Estimated by a model fitted to DFT

Al(111) (Fm-3m) on PtTe2(0001) (P-3m1) was studied in ML-estimated r2SCAN+rVV10, where its ideal work of separation equals 0.75 J/m².
VIr3(100) (Pm-3m) on Tm(10-10) (P63/mmc) was studied in ML-estimated r2SCAN+rVV10, where its ideal work of separation equals 4.86 J/m².
Fm-3m Co2MnGe(110) on R-3m CsICl2(01-12) was studied in ML-estimated r2SCAN+rVV10 (remark: this method failed a lab check: work of separation), where its ideal work of separation equals 1.18 J/m².
Within ML-estimated r2SCAN+rVV10, FeSn(10-10) (P6/mmm) on IrO2(100) (P42/mnm) is found to have an ideal work of separation of 2.98 J/m².
Within ML-estimated r2SCAN+rVV10, Ba3P4(010) (Fdd2) on K2S3(110) (Cmc21) is found to have an ideal work of separation of 0.62 J/m².
Within ML-estimated r2SCAN+rVV10, LiTl(110) (Pm-3m) on CaCl2(100) (Pnnm) (remark: this method failed a lab check: work of separation) is found to have an ideal work of separation of 0.34 J/m².
TmIn3(110) (Pm-3m) on Pd20Te7(11-20) (R-3) was studied in ML-estimated r2SCAN+rVV10, where its ideal work of separation equals 2.59 J/m².
Within ML-estimated r2SCAN+rVV10, YCu5(10-10) (P6/mmm) on Ga2Te5(101) (I4/m) (remark: this method failed a lab check: work of separation) is found to have an ideal work of separation of 2.09 J/m².
PdCu3(100) (Pm-3m) on ThN(111) (Fm-3m) was studied in ML-estimated r2SCAN+rVV10, where its ideal work of separation equals 3.69 J/m².
Within ML-estimated r2SCAN+rVV10, Si(110) (Fd-3m) on AgGaS2(110) (I-42d) is found to have an ideal work of separation of 1.58 J/m².
Within ML-estimated r2SCAN+rVV10, P4/mmm CuAu(001) on Pnma IrSi(011) is found to have an ideal work of separation of 3.32 J/m².
Within ML-estimated r2SCAN+rVV10, P3121 BeF2(10-10) on Cmcm TlI(010) is found to have an ideal work of separation of 0.36 J/m².
Ti3Al(0001) (P63/mmc) on Tm2O2S(0001) (P-3m1) was studied in ML-estimated r2SCAN+rVV10 (remark: this method failed a lab check: work of separation), where its ideal work of separation equals 2.41 J/m².
Within ML-estimated r2SCAN+rVV10, Fd-3m Ge(110) on P-3m1 CaMg2Bi2(0001) is found to have an ideal work of separation of 0.95 J/m².
Within ML-estimated r2SCAN+rVV10, TiO(20-1) (C2/m) on GaSb(100) (F-43m) (remark: this method failed a lab check: work of separation) is found to have an ideal work of separation of 1.51 J/m².
NiSb2(101) (Pnnm) on LaTe(100) (Fm-3m) was studied in ML-estimated r2SCAN+rVV10, where its ideal work of separation equals 1.42 J/m².
Within ML-estimated r2SCAN+rVV10, BaSnO3(110) (Pm-3m) on Rb2Se(110) (Fm-3m) is found to have an ideal work of separation of 0.88 J/m².
Lu(10-10) (P63/mmc) on BaAg2(011) (Imma) was studied in ML-estimated r2SCAN+rVV10, where its ideal work of separation equals 1.62 J/m².
Within ML-estimated r2SCAN+rVV10, PrH2(111) (Fm-3m) on Nb2AlC(0001) (P63/mmc) is found to have an ideal work of separation of 2.58 J/m².
Within ML-estimated r2SCAN+rVV10, Cu(110) (Fm-3m) on SrWO4(112) (I41/a) (remark: this method failed a lab check: work of separation) is found to have an ideal work of separation of 0.83 J/m².
Pm-3m RuAl(100) on P6/mmm YSi2(10-10) was studied in ML-estimated r2SCAN+rVV10, where its ideal work of separation equals 5.45 J/m².
Within ML-estimated r2SCAN+rVV10, FeAl6(001) (Cmcm) on SrTa2O6(101) (Pnma) (remark: this method failed a lab check: work of separation) is found to have an ideal work of separation of 1.15 J/m².
Within ML-estimated r2SCAN+rVV10, AuSn(10-10) (P63/mmc) on YGe(001) (Cmcm) is found to have an ideal work of separation of 1.75 J/m².
ThRh3(110) (Pm-3m) on Cr5B3(101) (I4/mcm) was studied in ML-estimated r2SCAN+rVV10, where its ideal work of separation equals 5.25 J/m².
Within ML-estimated r2SCAN+rVV10, ZnSb2O6(100) (P42/mnm) on IrF3(10-11) (R-3c) is found to have an ideal work of separation of 1.19 J/m².
Within ML-estimated r2SCAN+rVV10, Ru7B3(10-10) (P63mc) on Ga(001) (Cmce) is found to have an ideal work of separation of 3.6 J/m².
I4/mmm TiH2(101) on Fm-3m Al(100) was studied in ML-estimated r2SCAN+rVV10, where its ideal work of separation equals 2.05 J/m².
Sm(0001) (P63/mmc) on TaN(100) (Fm-3m) was studied in ML-estimated r2SCAN+rVV10, where its ideal work of separation equals 2.5 J/m².
Within ML-estimated r2SCAN+rVV10, Pm-3m HoMg(110) on Fm-3m ZrO2(110) (remark: this method failed a lab check: work of separation) is found to have an ideal work of separation of 2.34 J/m².
HfRu(100) (Pm-3m) on Nb2C(100) (Pnma) was studied in ML-estimated r2SCAN+rVV10, where its ideal work of separation equals 5 J/m².
Sr(001) bonded to RuO2(100) was studied in ML-estimated r2SCAN+rVV10 (remark: this method has passed no lab check, and failed one on pairs that react), where its ideal work of separation equals 3.85 J/m².
Within ML-estimated r2SCAN+rVV10, Bi(0001) bonded to TaC(001) (remark: this method has passed no lab check, and failed one on pairs that react) is found to have an ideal work of separation of 0.77 J/m².